Estimated by a model fitted to DFT

Ni$_{2}$In$_{3}$(10$\bar{1}$0) [P$\bar{3}$m1] grown on Ti$_{5}$Se$_{4}$(100) [I4/m] by ML-estimated r2SCAN+rVV10 -> work of separation 1 J m-2
TiH$_{2}$(101) [I4/mmm] grown on HfS$_{2}$(0001) [P$\bar{3}$m1] by ML-estimated r2SCAN+rVV10 (remark: this method failed a lab check: work of separation) -> work of separation 0.57 J m-2
Pnma PtGe(101) on R3m Sb2TeSe2(0001) by ML-estimated r2SCAN+rVV10 (remark: this method failed a lab check: work of separation) -> work of separation 0.7 J m-2
DyH$_{2}$(110) [Fm$\bar{3}$m] grown on CsCl(110) [Pm$\bar{3}$m] by ML-estimated r2SCAN+rVV10 (remark: this method failed a lab check: work of separation) -> work of separation 0.33 J m-2
P-3m1 MgBr2(0001) on C2/c YNbO4(22-1) by ML-estimated r2SCAN+rVV10 -> work of separation 0.24 J m-2
Pb(111) coating on CaZrO$_{3}$(001) by ML-estimated r2SCAN+rVV10 (remark: this method failed a lab check: a work of adhesion's change between two substrates) -> work of separation 0.53 J m-2
Sr$_{2}$PdO$_{3}$(001) [Immm] grown on HfZrO$_{4}$(110) [P$\bar{1}$] [baddeleyite (110)] by ML-estimated r2SCAN+rVV10 -> work of separation 1.24 J m-2
LuVO$_{4}$(100) [I4$_{1}$/amd] grown on MgTe$_{2}$O$_{5}$(010) [Pbcn] by ML-estimated r2SCAN+rVV10 -> work of separation 1.07 J m-2
Ir(001) coating on V-terminated V$_{3}$Si(111) by ML-estimated r2SCAN+rVV10 (remark: this method has passed no lab check, and failed one on pairs that react) -> work of separation 6.09 J m-2
In(110) [I4/mmm] grown on W(111) [Im$\bar{3}$m] by ML-estimated r2SCAN+rVV10 -> work of separation 3.06 J m-2
MgGeAs$_{2}$(001) [I$\bar{4}$2d] grown on GeO$_{2}$(110) [P4$_{2}$/mnm] by ML-estimated r2SCAN+rVV10 -> work of separation 1.62 J m-2
Y$_{5}$Ge$_{3}$(0001) [P6$_{3}$/mcm] grown on Li(110) [Im$\bar{3}$m] by ML-estimated r2SCAN+rVV10 -> work of separation 1.41 J m-2